Machine-learning estimates, not calculations

With surrogate HSE06, we obtain for the Na(W)-Hf(W) complex in 2H-tungsten(IV) sulfide (P6₃/mmc) a binding energy ((Hf(W)–Na(W))′′′ from Hf(W)′′ + Na(W)′, > 0 is attractive) of -0.02 eV.
Calculations on the Vac(Mg)-F(O) complex in B1 magnesium monoxide with ML-HSE06 (remark: shallow levels aren't counted) yield an ε(+/0) − Ev of 0.35 eV.